formula	functional	remark	unrelaxed work of separation [J/m²]
amorphous HfO₂–ZrSi₃ interface	ML-r2SCAN	a learned potential made the glass	1.70
amorphous HfO₂–OsW interface	ML-r2SCAN	a learned potential made the glass	2.86
amorphous SiO₂–largely disordered AlHf interface	ML-r2SCAN	a learned potential made the glass	2.38
amorphous Al₂O₃–Ga₃Ba interface	ML-r2SCAN	a learned potential made the glass	1.32
amorphous SiO₂–LuV interface	ML-r2SCAN	a learned potential made the glass	2.85
amorphous ZrO₂–crystalline Zr₃Mo interface	ML-r2SCAN	a learned potential made the glass	4.13
SbW on amorphous HfO2 with 7 O/nm² between them	ML-r2SCAN	a learned potential made the glass	1.91
amorphous HfSiO₄–FeIr interface	ML-r2SCAN	a learned potential made the glass	1.18
crystalline Ta3ZrC4 on amorphous HfO2	ML-r2SCAN	a learned potential made the glass	1.91
Nb3Sc on amorphous SiO2	ML-r2SCAN	a learned potential made the glass	3.13
amorphous HfSiO₄–crystalline YN interface, with 2 O/nm² at the interface	ML-r2SCAN	a learned potential made the glass	2.54
amorphous ZrO₂–Ir₃Co interface, with 7 O/nm² at the interface	ML-r2SCAN	a learned potential made the glass	2.07
amorphous HfO₂–BePt interface	ML-r2SCAN	a learned potential made the glass	2.73
amorphous ZrO₂–NiTl interface, with 4.5 O/nm² at the interface	ML-r2SCAN	a learned potential made the glass	1.65
Ta3Ba on amorphous Al2O3	ML-r2SCAN	a learned potential made the glass	1.88
amorphous Al₂O₃–crystalline Ta₃Ni interface	ML-r2SCAN	a learned potential made the glass	3.27
amorphous ZrO₂–largely disordered BeIr interface, with 4.5 O/nm² at the interface	ML-r2SCAN	a learned potential made the glass	3.84
amorphous HfO₂–crystalline W₃YN₄ interface, with 2 O/nm² at the interface	ML-r2SCAN	a learned potential made the glass	3.35
amorphous HfSiO₄–crystalline NbAlN₂ interface	ML-r2SCAN	a learned potential made the glass	2.01
InRu on amorphous SiO2	ML-r2SCAN	a learned potential made the glass	0.07
amorphous ZrO₂–W₃Ru interface	ML-r2SCAN	a learned potential made the glass	2.98
amorphous HfO₂–PdW interface, with 7 O/nm² at the interface	ML-r2SCAN	a learned potential made the glass	2.42
Sb3Al on amorphous ZrO2	ML-r2SCAN	a learned potential made the glass	1.38
largely disordered Tc3Zr on amorphous Al2O3	ML-r2SCAN	a learned potential made the glass	3.34
Au3Mo on amorphous SiO2	ML-r2SCAN	a learned potential made the glass	0.11
amorphous HfO₂–Re₃Fe interface	ML-r2SCAN	a learned potential made the glass	2.75
amorphous HfO₂–IrTa interface	ML-r2SCAN	a learned potential made the glass	3.47
amorphous HfO₂–crystalline Rh₃YN₄ interface	ML-r2SCAN	a learned potential made the glass	2.19
amorphous Al₂O₃–LuRu interface	ML-r2SCAN	a learned potential made the glass	3.05
Os3Lu on amorphous HfO2 with 4.5 O/nm² between them	ML-r2SCAN	a learned potential made the glass	3.68
amorphous Al₂O₃–crystalline PtVN₂ interface	ML-r2SCAN	a learned potential made the glass	1.50
crystalline NbZrC2 on amorphous ZrO2	ML-r2SCAN	a learned potential made the glass	1.92